# A fitted model's guesses for materials that may not exist (not calculations)

Ti3AsN(011) slab [#74] / ML-DFT (r2SCAN) / work function 4.00 eV